Machine-learning estimates, not calculations

Within ML-estimated r2SCAN+rVV10, Nb2AlC(0001) grown on magnesium bromide (0001) (remark: this method failed a lab check: work of separation) is found to have a work of separation of 0.32 J/m².

Pmc21 ScAlN2(010) [wurtzite (10-10)] on F-43m BeSe(100) was studied in ML-estimated r2SCAN+rVV10, where its work of separation equals 2.36 J/m².

Im-3m Ta(100) on R-3 NaBiO3(0001) was studied in ML-estimated r2SCAN+rVV10 (remark: this method failed a lab check: work of separation), where its work of separation equals 6.72 J/m².

chrome carbide (001) grown on HgIn(01-12) was studied in ML-estimated r2SCAN+rVV10, where its work of separation equals 2.46 J/m².

Cu3Sn(001) grown on iron(110) was studied in ML-estimated r2SCAN+rVV10, where its work of separation equals 3.12 J/m².

Within ML-estimated r2SCAN+rVV10, Pt6Si5(001) grown on lanthanum hexaboride (111) is found to have a work of separation of 2.33 J/m².

Within ML-estimated r2SCAN+rVV10, P3121 BaZnO2(01-12) on P4/nmm AgLaOS(001) is found to have a work of separation of 0.97 J/m².

Within ML-estimated r2SCAN+rVV10, CoSn(10-10) grown on niobium diboride (0001) is found to have a work of separation of 4.5 J/m².

ferroelectric orthorhombic hafnium oxide (100) grown on copper germanium sulfide (010) was studied in ML-estimated r2SCAN+rVV10, where its work of separation equals 0.85 J/m².

Within ML-estimated r2SCAN+rVV10, Im-3m W(100) on Fm-3m Rh2P(100) is found to have a work of separation of 5.73 J/m².

Within ML-estimated r2SCAN+rVV10, I-4 Ti3Ge(110) on Pm-3m HfRu(110) is found to have a work of separation of 3.47 J/m².

Within ML-estimated r2SCAN+rVV10, silicon(110) grown on LiRhO2(0001) is found to have a work of separation of 0.63 J/m².